# Properties predicted by machine learning for real and hypothetical materials

| Formula | Symmetry | Functional | Result |
|---|---|---|---|
| Ca3Au2In3 | P-62m, No. 189 | ML-r²SCAN | T_Debye 206 K |
| NbCo4Ir | F-43m | ML-r²SCAN | lowest plasmon energy ħω_pl 13.3 eV |
| Ta11VCdO31 | Amm2, No. 38 | ML-r2SCAN shifted to the HSE06 gap | refractive index at a wavelength of 589 nm 2.23 |
| CaCd4S5 | R3m, No. 160 | ML-r2SCAN+rVV10 and r2SCAN | largest shear component of the piezoelectric strain tensor 19.3 pC/N |